Rough figures, taken from calculations and perturbed at random

{"compound": "gallium arsenide", "system": "selenium dopant on an arsenic site next to a tellurium dopant on an arsenic site (SeAs–TeAs)", "method": "approximate HSE", "binding energy E_b (p-type limit, E_F = E_v, energy cost of separating the pair) [eV]": -0.55}
{"compound": "monoclinic zirconia", "system": "aluminum dopant on a zirconium site next to a calcium dopant on a zirconium site (AlZr–CaZr)", "method": "approximate HSE", "remark": "the host may rearrange around Al_Zr–Ca_Zr(+1); a lower state of Al_Zr–Ca_Zr(+1) may be missing; the host may rearrange around Al_Zr–Ca_Zr(0)", "donor level (1+/0) above E_v [eV]": 0.73}
{"compound": "h-BN", "space_group": "P63/mmc", "system": "Al on B's site next to Mg on B's site", "method": "approximate HSE", "remark": "Al_B–Mg_B(+1) has rearranged away from the named sites", "binding energy E_b (Al_B⁰ + Mg_B¹⁺ → (Al_B-Mg_B)¹⁺, energy cost of separating the pair) [eV]": 0.6}
{"compound": "hexagonal lanthanum oxide", "space_group": "P3̄m1", "system": "fluorine dopant on an oxygen site next to a zirconium dopant on a lanthanum site (FO–ZrLa)", "method": "approximate HSE", "remark": "a level of F_O–Zr_La(-2) may be missing", "double acceptor level (1-/2-) above E_v [eV]": 5.35}
{"compound": "β-gallium oxide", "space_group": "C2/m", "system": "titanium dopant on a gallium site next to an interstitial hydrogen atom (Ti_Ga–Hᵢ)", "method": "approximate HSE", "remark": "at or just beyond a band edge in HSE06", "transition level (1+/1-) above E_v [eV]": 4.08}
{"compound": "corundum (alumina)", "system": "lanthanum dopant on an aluminum site next to the oxygen self-interstitial (La_Al–Oᵢ)", "method": "approximate HSE", "binding energy E_b (E_F = E_v + E_g/2, energy cost of separating the pair) [eV]": 0.67}
{"compound": "aluminum nitride", "system": "zinc dopant on an aluminum site next to a zinc dopant on an aluminum site (ZnAl–ZnAl)", "method": "approximate HSE", "binding energy E_b (neutral pair from neutral constituents, energy cost of separating the pair) [eV]": 0.43}
{"compound": "m-hafnium oxide", "system": "aluminum dopant on a hafnium site next to a titanium dopant on a hafnium site (AlHf–TiHf)", "method": "approximate HSE", "acceptor level (0/1-) above E_v [eV]": 1.04}